Surrogate-model predictions

Task: estimate the ML-predicted hybrid DFT (HSE06) result for Sc on Hf's site next to interstitial Na in HfZrO4 (space group Pc) (an ordered alloy) (remark: shallow levels aren't counted).
Answer: transition level above valence band (0/-2) 5.49 eV